{"compound": "β-Ga1.75In0.25O3/β-Ga1.25Al0.75O3 heterojunction, pseudomorphic on β-Al0.5In0.5GaO3(010)", "method": "an ML model of a dielectric-dependent hybrid + SOC", "remark": "this method failed a lab check", "Ev(first layer) - Ev(second layer) [eV]": -0.1}
{"compound": "β-Al0.75Ga1.25O3/β-Al1.25Ga0.75O3 on β-Al0.25Ga1.75O3(010)", "method": "an ML model of a dielectric-dependent hybrid + SOC", "remark": "this method failed a lab check", "Ev(first layer) - Ev(second layer) [eV]": 0.1}